# Estimates from a network trained on simulations for possibly hypothetical materials (not simulated directly)

When PbSe(100) deposited on Ba₂TiSi₂O₈(110) is calculated with ML-r2SCAN+rVV10 (remark: this method failed a lab check), the work of separation is 0.61 J/m².
When R-3m AgScO2(01-12) on I41/amd BaCu2O2(100) is calculated with ML-r2SCAN+rVV10 (remark: this method failed a lab check), the work of separation is 1.11 J/m².
We ran ML-r2SCAN+rVV10 on Ir(100) deposited on cubic La(110), coincidence cell 2 (remark: this method failed a lab check) and found that its work of separation is 4.65 J/m².
We ran ML-r2SCAN+rVV10 on Fm-3m Rh(111) on R-3c Ga2O3(0001) (remark: this method failed a lab check) and found that its work of separation is 1.63 J/m².
We ran ML-r2SCAN+rVV10 on Pm-3m MgAg(100) on F-43m InSb(110) (remark: this method failed a lab check) and found that its work of separation is 1.21 J/m².
When P-3m1 Sc2C(0001) on P63/mmc CaIn2P2(0001) is calculated with ML-r2SCAN+rVV10 (remark: this method failed a lab check), the work of separation is 2.42 J/m².
When MgF₂(100) deposited on MgAl₂C₂(0001) is calculated with ML-r2SCAN+rVV10 (remark: this method failed a lab check), the work of separation is 0.63 J/m².
We ran ML-r2SCAN+rVV10 on Sb(0001) deposited on GaAs(111)B (remark: this method failed a lab check) and found that its work of separation is 0.59 J/m².
When KPrO₂(0001) deposited on NbO₂(101) is calculated with ML-r2SCAN+rVV10 (remark: this method failed a lab check), the work of separation is 0.45 J/m².
When Rh(100) deposited on LuMg(100) is calculated with ML-r2SCAN+rVV10 (remark: this method failed a lab check), the work of separation is 5.08 J/m².
We ran ML-r2SCAN+rVV10 on NbIr(101) deposited on Ru₇B₃(101̄0), coincidence cell 2 (remark: this method failed a lab check) and found that its work of separation is 5.18 J/m².
We ran ML-r2SCAN+rVV10 on HgCdTe₂(001) [zincblende (100)] deposited on orthorhombic SrZrO₃(001) (remark: this method failed a lab check) and found that its work of separation is 0.50 J/m².